Estimates for ideal, clean interfaces

compound	method	remark	interfacial work of separation [J/m^2]
Sn (100) deposited on baddeleyite-type ZrO$_{2}$ (−111)	estimated r²SCAN+rVV10	this method failed a lab check: a work of adhesion's change between two substrates	0.56
film of TaSi$_{2}$ (0001) on CaZrO$_{3}$ (010)	estimated r²SCAN+rVV10	this method failed a lab check: work of separation	1.81
film of hexagonal NbN (10-10) on Ta$_{5}$B$_{6}$ (111)	estimated r²SCAN+rVV10	-	2.69
film of Os (10-10) on Cu$_{3}$Al (001)	estimated r²SCAN+rVV10	-	4.13